ML-r2SCAN gives AuScO2 (space group R-3m) an elastic constant (C33) of 402 GPa.
ML-r2SCAN predicts that Zn6Ga2Al (space group P-1) has an elastic constant (C33) of 106 GPa.